ML estimates for materials that may not exist

Calculations on the SnGe (Ge fraction 0.59375)–SiGe (Ge fraction 0.53125) heterointerface on a (001) Si substrate with ML-HSE06 + spin-orbit coupling yield an estimated band gap of Si0.46875Ge0.53125 of 0.75 eV.